Neural-network predictions for known or invented materials (not first-principles results):

Ti₄SiN₂ in P6₃/mmc, hexagonal | ML-r2SCAN meta-GGA | ΔHf -1.38 eV atom⁻¹